* LaRh3Sb2 [Pnma], (100) surface: ML-r2SCAN work function 3.7 eV
* Pb [C2/m], dilute W solute: ML-r2SCAN+rVV10 solution enthalpy referenced to the pure solute element 3.3 eV
* RhTe₂/Ge(111) contact: ML-r2SCAN interfacial energy σ 0.4 J m⁻²
* cubic Zr [Fm3̄m], gallium dissolved at low concentration: ML-r2SCAN solution enthalpy referenced to the pure solute element -0.9 eV
* monoclinic LaScO [C2/m], vacancy-mediated oxygen self-diffusion, ion charge: -2, path: the easiest: ML-HSE06 on a learned potential's paths barrier height for migration 1.8 eV
* amorphous As68Al14Si11Ga7 oxide: ML-r2SCAN+rVV10 (remark: a learned potential made the glass) energy of formation from the elements -1.9 eV atom⁻¹
* AgLaOS(001) (P4/nmm)/InP(110) (F4̄3m) interface: ML-r2SCAN+rVV10 with HSE06 band edges valence band offset ΔEv (positive if lower in InP) 0.0 eV
* non-crystalline Ta₀.₅₄B₀.₃₅Si₀.₁₁Ox: ML-r2SCAN+rVV10 (remark: a learned potential made the glass) E-modulus 71 GPa
* hexagonal MgAgP [P6̄2m], single Ag ↔ Mg site swap, charge: 0: ML-r2SCAN energy cost of swapping two nearby atoms 0.8 eV
* monoclinic CuNOF₄ [Cc]: ML-r2SCAN+U estimated electronic band gap 2.1 eV
* ZnTi3O7 [R3], O vacancy: ML-DD-RSH-CAM (remark: further charges may be stable) donor level (+1/0) above Ev 4.5 eV
* a-SiO₂/a-HfO₂ heterostructure with a ternary oxide interlayer of 75 cation% Pr and 25 cation% Y: ML-r2SCAN (remark: a learned potential made the glass; this method failed a lab check; the HfO2 is largely crystalline) change in threshold voltage -0.57 V
* film of NiB(111) (Cmcm) on LaYO₃(001) (Pnma), fit 3: ML-r2SCAN+rVV10 with HSE06 band edges (remark: this method failed a lab check) electron injection barrier 3.1 eV
* two-layer LuPS₄ slab: ML-r2SCAN+rVV10 (remark: this method failed a lab check) work of adhesion 0.23 J m⁻²
* Cu2WS4 [I-42m], Ir on W's site: ML-r2SCAN+rVV10 with HSE06 band edges (remark: further charges may be stable) acceptor level (0/-1) above Ev 1.3 eV
* orthorhombic Mo₂IrB₂ [Pnnm], (010) surface: ML-r2SCAN work function 5.2 eV
* SrZn₂P₂(101̄1) (P3̄m1)/Ta₂O₅(110) (C2/c) interface: ML-r2SCAN+rVV10 with HSE06 band edges valence band offset ΔEv (positive if lower in Ta₂O₅) 3.4 eV
* PbZr0.25Ti0.75O3/BaHf0.25Ti0.75O3 on SrSnO3(001): an ML model of a dielectric-dependent hybrid + SOC (remark: this method failed a lab check) valence band offset ΔEv (positive if lower in BaHf₀.₂₅Ti₀.₇₅O₃) 0.9 eV
* amorphous Se20As14S66: ML-r2SCAN+D3 (remark: a learned potential made the glass) estimated E_gap (excl. tail states) 2.1 eV
* hexagonal Lu₂ZnGa₂O₇ [P6₃mc], (112̄0) surface: ML-r2SCAN valence band maximum below the vacuum level 6.0 eV
* trigonal Rb₂AuZn₂ [P3m1], (0001) surface: ML-RPBE O adsorption energy (RPBE) -0.5 eV
* La2Pt3Ge [Pmm2]: ML-r2SCAN ωp 3.5 eV
* tetragonal Ta₃AgTe₄S₃ [P4̄m2], (001) surface: ML-r2SCAN surface energy 0.1 J m⁻²
* triclinic CuNiS₂ [P1̄], (101̄) surface: an ML model of the study of adsorption in HSE06 (starting from r2SCAN's structures) HSE06-calculated chlorine adsorption energy ΔE_Cl 0.2 eV